Within ML-r2SCAN with HSE06 band edges, Hf2Ga3 on Ge(111) (remark: this method failed a lab check) is found to have a Schottky barrier to the conduction band of 0.5 eV.
Within ML-r2SCAN+rVV10, hexagonal K3As(10-10) deposited on orthorhombic Zn2SnO4(100) [spinel (110)] (remark: this method failed a lab check) is found to have an ideal work of separation (W_sep) of 1.4 J m⁻².
A dilute solid solution of strontium in Ni (nickel) was studied in ML-r2SCAN meta-GGA, where its heat of solution with respect to the pure elemental solute equals 3.7 eV.
Within ML-HSE06 hybrid DFT, monoclinic Ca4GaSnBi2 [#12] is found to have an estimated band-gap energy of 0.0 eV.
Within ML-r2SCANh, BiCu23AlAs7S32 [P-42m] is found to have an enthalpy of formation of -0.3 eV per atom.
Within ML-r2SCAN meta-GGA, K2B4O5(OH)4·H2O [P-1] is found to have a modulus of rigidity (G) of 14 GPa.
Within ML-r2SCAN meta-GGA, NiAs [Fm-3m] is found to have an estimated band-gap energy of 0.0 eV.
Y substituting for Sr (Y_{Sr}) in monoclinic SrGa2O4 (strontium gallate) [#14] was studied in an ML model of the study of a defect (r2SCAN, against HSE06's band edges, with one trapped carrier's self-interaction removed) (remark: further charges may be stable), where its defect formation energy at mid-gap under the most favorable growth conditions equals -0.5 eV.
orthorhombic FeSe2(101) on a rhombohedral TlBiS2(10-14) substrate, coincidence cell 2 was studied in ML-r2SCAN+rVV10 with HSE06 band edges, where its valence-band edge of FeSe2 above that of TlBiS2 equals -0.2 eV.
amorphous Fe75P14W8Ta3 was studied in ML-r2SCAN meta-GGA (remark: a learned potential made the glass), where its ΔEf equals 0.0 eV per atom.
Within an ML model of a dielectric-dependent hybrid with spin–orbit coupling, BaTiO3/K0.5Ag0.5Ta0.25Nb0.75O3 on Ba0.5Pb0.5TiO3(001) (remark: this method failed a lab check) is found to have a conduction-band edge of K0.5Ag0.5Ta0.25Nb0.75O3 above that of BaTiO3 of -0.3 eV.
Al16B28Ni52Ta4 glass was studied in ML-r2SCAN meta-GGA (remark: a learned potential made the glass), where its ΔEf equals -0.3 eV per atom.
Si0.7Al0.3OxNy glass (N/(N+O) = 0.17) was studied in ML-r2SCAN meta-GGA (remark: a learned potential made the glass), where its formation energy E_f equals -2.6 eV per atom.
the trigonal K4CePu3S8 (10-12) surface [#156] (from the bulk band edges) was studied in ML-r2SCAN+rVV10, where its E_vac − E_VBM equals 3.3 eV.
The (120) facet of orthorhombic MnSe2 (manganese diselenide) [#58] was studied in ML-RPBE, where its N adsorption energy (RPBE) equals 1.8 eV.
Within ML-r2SCAN+rVV10, Te3GeO8 [Cmmm] is found to have an estimated band-gap energy of 2.8 eV.